Q: What does ML-r²SCAN give for Ti38Sn2H2W [F-43m, no. 216]?
A: The ρ(300 K) is 266 uOhm cm.

Task: estimate the ML-r²SCAN result for SrCa2SnTe4 [P4/mmm, no. 123] (temperature: 300).
Answer: average lattice thermal conductivity κ_L at room temperature without isotope scattering (Boltzmann transport equation, r2SCAN) 2.70 W/(m·K)

Q: What does ML-r²SCAN give for Sc3Al2Ni3Rh [P-62m, no. 189]?
A: The E_f is -0.64 eV per atom.

Task: estimate the ML-r²SCAN+U result for Cu2MoO4 [P2/c, no. 13] (T = 300 K).
Answer: isotopically pure lattice thermal conductivity 2.08 W/(m·K)